# Surrogate-model predictions for known or invented materials

We ran ML-r²SCAN+rVV10 on non-crystalline 53WO3–32ZrO2–15SiO2 (mol%) (remark: a learned potential made the glass) and found that its ΔE_form is -2.71 eV atom⁻¹.
When non-crystalline 78SiO2–22WO3 (mol%) is calculated with ML-r²SCAN+rVV10 (remark: a learned potential made the glass), the ΔE_form is -2.73 eV atom⁻¹.
We ran ML-r²SCAN+rVV10 on non-crystalline 72La2O3–15Lu2O3–13K2O (mol%) (remark: a learned potential made the glass) and found that its ΔE_form is -3.52 eV atom⁻¹.
When non-crystalline Si0.56Al0.29Y0.15O0.872N0.606 is calculated with ML-r²SCAN+rVV10 (remark: a learned potential made the glass), the ΔE_form is -2.34 eV atom⁻¹.
When non-crystalline 45.9Nb2O5–37.6La2O3–16.5GeO2 (mol%) is calculated with ML-r²SCAN+rVV10 (remark: a learned potential made the glass), the ΔE_form is -3.18 eV atom⁻¹.
When amorphous Sn67Zn22Zr11 oxide is calculated with ML-r²SCAN+rVV10 (remark: a learned potential made the glass), the ΔE_form is -1.94 eV atom⁻¹.
We ran ML-r²SCAN on a-Nb79P16Fe5 (remark: a learned potential made the glass) and found that its ΔE_form is -0.23 eV atom⁻¹.
We ran ML-r²SCAN on amorphous Ni60Ge17Mo19B4 (remark: a learned potential made the glass) and found that its ΔE_form is -0.04 eV atom⁻¹.
When non-crystalline 26.6Ta2O5–26.6TiO2–25.3HfO2–21.5SiO2 (mol%) is calculated with ML-r²SCAN+rVV10 (remark: a learned potential made the glass), the ΔE_form is -3.18 eV atom⁻¹.
We ran ML-r²SCAN+rVV10 on amorphous In20Ge14Sb8Se58 (remark: a learned potential made the glass) and found that its ΔE_form is -0.36 eV atom⁻¹.
When a-Fe67P24Ge9 is calculated with ML-r²SCAN (remark: a learned potential made the glass), the ΔE_form is -0.09 eV atom⁻¹.
We ran ML-r²SCAN+rVV10 on non-crystalline 66.7Ga2O3–33.3ZnO (mol%) (remark: a learned potential made the glass) and found that its ΔE_form is -1.93 eV atom⁻¹.
We ran ML-r²SCAN+rVV10 on non-crystalline B55N42H3 (density 3.420 g/cm³) (remark: a learned potential made the glass) and found that its ΔE_form is -0.59 eV atom⁻¹.
We ran ML-r²SCAN+rVV10 on non-crystalline 68Ta2O5–32B2O3 (mol%) (remark: a learned potential made the glass) and found that its ΔE_form is -2.87 eV atom⁻¹.
When non-crystalline Ge56Se44 is calculated with ML-r²SCAN+rVV10 (remark: a learned potential made the glass), the ΔE_form is -0.07 eV atom⁻¹.
We ran ML-r²SCAN+rVV10 on amorphous B77Mo23 at 2.531 g/cm³ (remark: a learned potential made the glass) and found that its ΔE_form is 0.10 eV atom⁻¹.